Calculated results with some random noise added

{"formula": "bixbyite In2O3", "sg": "Ia-3", "case": "C_O–N_O complex", "xc": "approximate HSE", "remark": "C_O–N_O(+5) may not be converged", "ε(5+/3+) − E_v [eV]": 1.58}
{"formula": "zinc-blende CSi", "case": "V_C–H_i complex", "xc": "approximate HSE", "binding energy of the complex for (V_C-H_i)⁰ formed from V_C¹⁺ + H_i¹⁻ (positive = bound) [eV]": 1.99}
{"formula": "ordered Hf0.5Zr0.5O2", "sg": "Pc", "case": "La_Hf–H_i complex, ordered arrangement of the alloy atoms", "xc": "approximate HSE", "binding energy of the complex for (La_Hf-H_i)¹⁺ formed from La_Hf⁰ + H_i¹⁺ (positive = bound) [eV]": -0.46}
{"formula": "monoclinic HfO2", "sg": "P21/c", "case": "In on Hf's site next to Sc on Hf's site", "xc": "approximate HSE", "remark": "the host may rearrange around In_Hf–Sc_Hf(+1); the host may rearrange around In_Hf(+1); the host may rearrange around Sc_Hf(+1)", "binding energy of the complex for Fermi level at the host's own trapped hole's level (positive = bound) [eV]": 0.05}
{"formula": "alpha-Al2O3", "sg": "R-3c", "case": "Ca on Al's site next to interstitial H", "xc": "approximate HSE", "binding energy of the complex for (Ca_Al-H_i)²⁻ formed from Ca_Al¹⁻ + H_i¹⁻ (positive = bound) [eV]": 0.19}
{"formula": "GaN", "case": "As_N–Ca_Ga complex", "xc": "approximate HSE", "remark": "As_N–Ca_Ga can rearrange into a lower defect", "binding energy of the complex for (As_N-Ca_Ga)¹⁻ formed from As_N⁰ + Ca_Ga¹⁻ (positive = bound) [eV]": -0.2}